- Ni2RhO2(BO3) (space group Pbam): ML-r2SCAN+U shifted to the HSE06 gap long-wavelength refractive-index anisotropy 0.11
- SrVO$_2$(SnO$_3$)F (space group Pbca): ML-r2SCAN shifted to the HSE06 gap long-wavelength refractive-index anisotropy 0.06
- Na3Li3IBr4Cl (space group Cmc21): ML-r2SCAN+rVV10 shifted to the HSE06 gap long-wavelength refractive-index anisotropy 0.007
- aluminum gallium palladium oxide (Al$_3$GaPd$_2$O$_{10}$) (space group C2/c): ML-r2SCAN shifted to the HSE06 gap long-wavelength refractive-index anisotropy 0.20
- barium silver platinum sulfide (Ba$_3$Ag$_4$Pt$_2$S$_8$) (space group Pnma): ML-r2SCAN shifted to the HSE06 gap long-wavelength refractive-index anisotropy 0.23
- Na2MnVO2F3 (space group P-3m1): ML-r2SCAN+U shifted to the HSE06 gap long-wavelength refractive-index anisotropy 0.14
- NaSnAsF6 (space group P3): ML-r2SCAN+rVV10 shifted to the HSE06 gap long-wavelength refractive-index anisotropy 0.06
- NaBi(NO3)Cl3 (space group P21/c): ML-r2SCAN shifted to the HSE06 gap+SOC long-wavelength refractive-index anisotropy 0.07
- K$_3$Tl$_9$V$_4$Se$_8$O$_8$ (space group Fmm2): ML-r2SCAN+rVV10 shifted to the HSE06 gap long-wavelength refractive-index anisotropy 0.16
- strontium indium oxide (Sr$_4$In$_2$O$_7$) (space group P4$_2$/nmc): ML-r2SCAN+rVV10 shifted to the HSE06 gap long-wavelength refractive-index anisotropy 0.019
- C$_8$H$_8$N$_2$Te$_2$ (space group P$\bar{1}$): ML-r2SCAN+rVV10 shifted to the HSE06 gap long-wavelength refractive-index anisotropy 0.7
- Rb$_2$TeBr$_4$ (space group I4/mmm): ML-r2SCAN+rVV10 shifted to the HSE06 gap long-wavelength refractive-index anisotropy 0.4